Surrogate-model predictions

Calculations on a Si–Mn defect pair (Si_Al–Mn_i) in w-AlN with ML-hybrid DFT (HSE06) yield a pair binding energy for Si_Al^+ + Mn_i^- ⇌ (Si_Al–Mn_i)^0 (energy cost of separating the pair) of 1.06 eV.
Calculations on a Be–Mo defect pair (Be_Hf–Mo_Hf) in ferroelectric orthorhombic HfO2 with surrogate hybrid DFT (HSE06) (remark: shallow levels aren't counted) yield an E(−/2−) - E_VBM of 3.69 eV.
With surrogate hybrid DFT (HSE06), we obtain for a Ga–Cu defect pair (Ga_O–Cu_i) in rhombohedral LaAlO3 (remark: shallow levels aren't counted) an E(7+/6+) - E_VBM of 1.15 eV.
Calculations on a C–Hf defect pair (C_N–Hf_Ga) in hexagonal GaN with ML-estimated hybrid DFT (HSE06) yield a pair binding energy for neutral pair from neutral constituents (energy cost of separating the pair) of 2.91 eV.
With estimated DFT (r2SCAN), we obtain for migration of the Zr interstitial in InP (space group F-43m, cubic) (zinc-blende, q = +1) a migration barrier of 1.65 eV.
Calculations on a Ba–P defect pair (Ba_Zr–P_Zr) in monoclinic ZrO2 (space group P2_1/c, monoclinic) with estimated hybrid DFT (HSE06) (remark: shallow levels aren't counted) yield an E(−/3−) - E_VBM of 4.59 eV.
With ML-predicted hybrid DFT (HSE06), we obtain for a N–Si defect pair (N_C–Si_C) in cubic diamond (C) (remark: shallow levels aren't counted) an E_CBM - E(+/0) of 1.72 eV.
Calculations on a Ge–Te defect pair (Ge_In–Te_O) in cubic In2O3 with ML-estimated hybrid DFT (HSE06) (remark: shallow levels aren't counted) yield an E(5+/3+) - E_VBM of 0.52 eV.
Calculations on migration of the Be interstitial in LiTaO3 (space group R3c, rhombohedral) (rhombohedral, q = +2) with ML-DFT (r2SCAN) yield a migration barrier of 1.03 eV.
With ML-predicted hybrid DFT (HSE06), we obtain for a Re–Cu defect pair (Re_Al–Cu_i) in α-Al2O3 (space group R-3c, rhombohedral) (remark: shallow levels aren't counted) an E(5+/4+) - E_VBM of 0.71 eV.
With surrogate hybrid DFT (HSE06), we obtain for a Ga–Sn defect pair (Ga_Si–Sn_Si) in zircon-type HfSiO4 a pair binding energy for Ga_Si^+ + Sn_Si^+ ⇌ (Ga_Si–Sn_Si)^2+ (energy cost of separating the pair) of 0.01 eV.
Calculations on V_N-mediated Ti_N diffusion in TaN (space group P-6m2, hexagonal) (WC-type) with estimated DFT (r2SCAN) yield a migration barrier of 4.76 eV.
With ML-predicted hybrid DFT (HSE06), we obtain for an Ag–Se defect pair (Ag_Ga–Se_As) in zinc-blende GaAs (space group F-43m, cubic) a pair binding energy for EF at the CBM (energy cost of separating the pair) of 0.93 eV.
With surrogate hybrid DFT (HSE06), we obtain for Si-site Ga next to Si-site vanadium in 4H-SiC (remark: shallow levels aren't counted) an E(−/2−) - E_VBM of 2.56 eV.
With ML-hybrid DFT (HSE06), we obtain for an As–Zn defect pair (As_Zn–Zn_i) in wurtzite ZnO a pair binding energy for As_Zn^+ + Zn_i^2+ ⇌ (As_Zn–Zn_i)^3+ (energy cost of separating the pair) of -0.67 eV.
Calculations on migration of the Pt interstitial in CaF2 (space group Fm-3m, cubic) (fluorite-type, q = 0) with surrogate hybrid DFT (HSE06) yield a migration barrier of 1.11 eV.
With estimated hybrid DFT (HSE06), we obtain for migration of the W interstitial in ordered In0.5Ga0.5As (space group P-4m2, tetragonal) (ordered zinc-blende, q = +3) a migration barrier of 1.3 eV.
With ML-hybrid DFT (HSE06), we obtain for a Nb–Cu defect pair (Nb_Ti–Cu_i) in anatase TiO2 a pair binding energy for Nb_Ti^+ + Cu_i^3+ ⇌ (Nb_Ti–Cu_i)^4+ (energy cost of separating the pair) of -0.22 eV.
Calculations on a Be–Br defect pair (Be_Ga–Br_O) in beta-Ga2O3 with ML-hybrid DFT (HSE06) (remark: shallow levels aren't counted) yield an E(2+/+) - E_VBM of 0.46 eV.
Calculations on Mg on Y's site next to Si on Y's site in cubic Y2O3 (space group Ia-3) with estimated hybrid DFT (HSE06) (remark: shallow levels aren't counted) yield an E(0/2−) - E_VBM of 4.91 eV.
Calculations on Sb migration by the interstitial mechanism in CdTe (space group F-43m) (zinc-blende, charge +1) with estimated hybrid DFT (HSE06) yield a migration barrier of 0.64 eV.
With surrogate hybrid DFT (HSE06), we obtain for a Zn–Zr defect pair (Zn_O–Zr_Ga) in InGaZnO4 (space group P2/m, monoclinic) (an ordered alloy) (remark: shallow levels aren't counted) an E_CBM - E(0/−) of 0.7 eV.
Calculations on N on S's site next to Sn on W's site in 2H-WS2 (space group P63/mmc) with ML-hybrid DFT (HSE06) yield a pair binding energy for N_S^- + Sn_W^- ⇌ (N_S–Sn_W)^2- (energy cost of separating the pair) of -0.27 eV.
With ML-estimated hybrid DFT (HSE06), we obtain for Be on B's site next to Cu on B's site in cubic BAs (space group F-43m) a pair binding energy for Be_B^- + Cu_B^- ⇌ (Be_B–Cu_B)^2- (energy cost of separating the pair) of -0.25 eV.